ML-HSE06 gives rhombohedral RaCu$_{6}$Ag$_{2}$I$_{10}$ [No. 161] an estimated VBM–CBM gap of 2.91 eV.

ML-r2SCAN+rVV10 gives the (010) surface of ZnTiO3 [Pna21] a valence band maximum below the vacuum level of 7.11 eV.

ML-r2SCAN+rVV10 gives orthorhombic C$_{7}$H$_{6}$AgNO$_{2}$ [No. 33] an electron effective mass of 4.0 mₑ.

ML-r2SCAN+rVV10 predicts that Ir(111) on a Ta$_{2}$Si(112) substrate (remark: this method failed a lab check) has an interface separation energy of 5.31 J m-2.

ML-r2SCAN gives triclinic BaBeP$_{2}$O$_{7}$ [No. 2] an ion-clamped dielectric constant of 2.72.

ML-r2SCAN and r2SCAN+rVV10 predicts that orthorhombic silicon diarsenide (SiAs$_{2}$) [No. 55] has a total (electronic + ionic) dielectric constant of 10.7.

ML-r2SCAN+rVV10 gives ScIn5 [Cmmm] a modulus of rigidity (G) of 16.3 GPa.

ML-r2SCAN+rVV10 gives monoclinic FeGaCl$_{5}$ [No. 15] (absolute temperature 300 K) a lattice thermal conductivity κ$_{pure}$ of isotopically pure material of 0.96 W m⁻¹ K⁻¹.

ML-r2SCAN gives cubic Ni$_{2}$ZrIn [No. 225] a room-temperature resistivity of 48 μΩ-cm.

ML-HSE06+SOC predicts that a Si$_{1-x}$Ge$_{x}$ (x = 0.25)/Si$_{1-x}$Ge$_{x}$ (x = 0.875) heterostructure, (001) orientation, at the in-plane lattice constant of Si$_{0.625}$Ge$_{0.375}$ (remark: this method failed a lab check) has a barrier height for holes going from Si$_{0.75}$Ge$_{0.25}$ to Si$_{0.125}$Ge$_{0.875}$ of -0.61 eV.

ML-r2SCAN gives TiGe7O16 [P2/m] an electron effective mass of 0.86 mₑ.

ML-r2SCAN+rVV10 gives the dilute limit of Pd doping in rhombohedral elemental antimony (Sb) [No. 166] a solution energy relative to the elemental solute of 0.13 eV.

ML-HSE06 gives cubic Nd$_{3}$Cu$_{3}$Sb$_{4}$ [No. 220] an ion-clamped dielectric constant of 21.1.

ML-r2SCAN+rVV10 predicts that triclinic LiZnCdInS$_{4}$ [No. 2] has an estimated VBM–CBM gap of 2.28 eV.

ML-r2SCAN gives the (10-10) surface plane of rhombohedral Y$_{2}$PdGa [No. 146] a work function Φ of 3.24 eV.

ML-r2SCAN predicts that the (105) surface plane of tetragonal CaNi$_{3}$Ag$_{2}$Hg [No. 139] has a work function Φ of 3.87 eV.

ML-r2SCAN+rVV10 with HSE06 band edges predicts that the rhombohedral Ba$_{3}$As$_{2}$O$_{8}$(0001)/orthorhombic AlO$_{2}$H(100) interface has a barrier height for holes going from Ba$_{3}$As$_{2}$O$_{8}$ to AlO$_{2}$H of 1.02 eV.

ML-r2SCAN+rVV10 gives an α-Co$_{2}$Si(001)/B1 MgO(100) junction, fit 2 (remark: this method failed a lab check) a work of separation per unit area of 0.86 J m-2.

ML-r2SCAN with HSE06 band edges predicts that a film of Ti$_{2}$Pd on H-terminated diamond(110) (remark: this method failed a lab check) has an electron barrier height of 4.82 eV.

ML-r2SCAN gives the (11-20) surface plane of trigonal La$_{15}$Ta$_{2}$Sn$_{12}$Se$_{3}$S$_{5}$ [No. 156] a work function Φ of 3.34 eV.

ML-r2SCAN predicts that PdTe on AlN(000-1) has an interface energy E$_{int}$ of 1.89 J m-2.

ML-r2SCAN predicts that orthorhombic Au$_{2}$RuO$_{5}$ [No. 55] has an estimated VBM–CBM gap of 0.00 eV.

ML-r2SCAN+rVV10 with HSE06 band edges gives a face-centered cubic Au(100)/hexagonal Al$_{4}$SiC$_{4}$(10-10) Schottky contact (remark: this method failed a lab check) an electron barrier height of 1.03 eV.

ML-r2SCAN predicts that the (10-1) surface plane of monoclinic CaGe [No. 14] has a surface energy σ of 0.64 J m-2.

ML-r2SCAN+rVV10 gives a neutral Lu monovacancy (V$_{Lu}$) in rhombohedral LuBiS$_{3}$ [No. 161] (in the lutetium-rich limit) a formation energy of 8.57 eV.

ML-r2SCAN and HSE06 gives orthorhombic Sr$_{2}$La(CO$_{3}$)$_{2}$F$_{3}$ [No. 60] an ion-clamped dielectric constant of 2.65.

ML-r2SCAN gives the (112) surface plane of tetragonal ThNiNbGe$_{2}$ [No. 129] a CH$_{3}$ adsorption energy (r2SCAN) of -0.09 eV.

ML-r2SCAN predicts that amorphous 64.9ZnO–28.7GeO$_{2}$–6.4Ga$_{2}$O$_{3}$ (mol%) (remark: a learned potential made the glass) has a zero-frequency dielectric constant of 11.3.

ML-r2SCAN+rVV10 with HSE06 band edges predicts that monolayer MoTe2 on Cu3Au(111) (remark: this method failed a lab check) has an electron barrier height of 0.54 eV.

ML-r2SCAN with HSE06's shift gives amorphous 58.9B$_{2}$O$_{3}$–19.6P$_{2}$O$_{5}$–21.4CaO (mol%) (remark: a learned potential made the glass; this method failed a lab check) an estimated band gap energy by the Tauc method of 7.54 eV.

ML-r2SCAN with HSE06 band edges predicts that a film of AuZn on diamond(110) (remark: this method failed a lab check) has an electron barrier height of 4.13 eV.

ML-r2SCAN gives a neutral Al vacancy in Hf4AlC2 [Cmmm] (Al-rich) a formation energy of 2.97 eV.